Rough figures, taken from calculations and perturbed at random

approximate DFT-HSE06 run on bixbyite In2O3 (Ia-3), Mo on In's site next to interstitial F (remark: F_i can rearrange into a lower defect) finished: pair binding energy (n-type limit, EF = Ec, isolated defects minus complex) = 0.53 eV
approximate DFT-HSE06 run on wurtzite GaN, silicon-fluorine pair (Si_{Ga}–F_{i}) (remark: F_i can rearrange into a lower defect) finished: pair binding energy (n-type limit, EF = Ec, isolated defects minus complex) = 0.66 eV